# Surrogate-model predictions (not calculations)

Calculations on amorphous S89Pb11 oxide with ML-r2SCAN (remark: a learned potential made the glass) yield a static dielectric constant of 7.5.